Neural-network predictions (not simulated directly).

crystal	symmetry	theory	remark	result
WO2(SeO3)	#14	ML-r2SCAN meta-GGA	-	hole mass 2.89 m_e
I4/mmm NbPd3 (001) on a R-3 Pd20Te7 (11-20) substrate	-	ML-r2SCAN+rVV10	this method failed a lab check	work of separation 3.54 J/m²